Estimates for ideal, clean interfaces

Cmcm Nb2B3(010) on P-4m2 HgCdTe2(100) [zincblende (110)] / ML-r²SCAN+rVV10 (remark: this method failed a lab check: work of separation) / work of separation W$_{sep}$: 2.2 J/m2
fluorite-type PtIn$_2$ (111)/monoclinic MnPS$_3$ (001) stack / ML-r²SCAN+rVV10 (remark: this method failed a lab check: work of separation) / work of separation W$_{sep}$: 0.4 J/m2
cubic SrTl (111)/orthorhombic Sr$_2$Ta$_2$O$_7$ (010) stack / ML-r²SCAN+rVV10 (remark: this method failed a lab check: work of separation) / work of separation W$_{sep}$: 1 J/m2
monoclinic Nb$_2$O$_5$ (001)/hexagonal AlN (10$\bar{1}$0) stack / ML-r²SCAN+rVV10 / work of separation W$_{sep}$: 1.6 J/m2